formula, space group, method, mean sound speed [km/s]
Hf4OC3, Cmmm, ML-r2SCAN meta-GGA, 4.10
Os-Sn-Ga compound Os₂Sn₂Ga, No. 83, ML-r2SCAN meta-GGA, 2.68